Surrogate-model predictions

When P42/mnm NiF2(100) on I41/amd HfSiO4(110) is calculated with surrogate r²SCAN+rVV10, the work of separation is 1.97 J/m².

When P6/mmm YCu5(0001) on P63/mmc Cd(0001) is calculated with surrogate r²SCAN+rVV10, the work of separation is 2.41 J/m².

We ran surrogate r²SCAN+rVV10 on Fm-3m Th(100) on P4/mmm MnIr(112) and found that its work of separation is 3.7 J/m².

When CoAl(110) on Pd2Si(11−21) (Fe2P structure) is calculated with surrogate r²SCAN+rVV10 (remark: this method has passed no lab check, and failed one on pairs that react), the work of separation is 3.23 J/m².